Rough figures, taken from calculations and perturbed at random.

For carbon on the aluminum site adjacent to carbon on the oxygen site (CAl–CO) in alpha-alumina (#167) (remark: a level of C_Al–C_O may be missing), the (−/3−) level's depth below the conduction band minimum expected from approximate HSE06 hybrid DFT is about 2.5 eV.
Checked the approximate HSE06 hybrid DFT pairing energy (positive means attraction) for As_Si• + Siᵢ•• → (As_Si-Siᵢ)••• for arsenic at a substitutional site adjacent to the silicon self-interstitial (As_Si–Siᵢ) in diamond cubic silicon (#227) and got about -0.52 eV.
In the approximate HSE06 hybrid DFT description of Sc in place of Ga or In at the interface of In0.25Ga0.75As on GaAs(001) (1.56×10¹⁴ per cm²), the ΔE_seg (In₀.₂₅Ga₀.₇₅As bulk → interface) is 0.1 eV.
What does approximate r2SCAN meta-GGA give for the metastable (2+/+) level relative to the valence band maximum of phosphorus on the silicon site adjacent to a vacant nitrogen site (PSi–VN) in beta-silicon nitride (remark: P_Si–v_N can rearrange into a lower defect)? 0.89 eV.
Our approximate r2SCAN meta-GGA estimate of the upper bound on the 3D migration barrier for the nitrogen–vacancy pair moving on the oxygen sublattice in SnO₂ (tin dioxide) (#136, rutile, q=+1) is 1.68 eV.
In this work, the dopant segregation energy referenced to the bulk for the C-for-Si substitution at plane 4, site 1 (4-fold coordinated by Si) in wide sample 5 of the a-Ti₀.₅₀Si₀.₅₀-on-Si contact at the approximate HSE06 + SOC level is -0.33 eV.
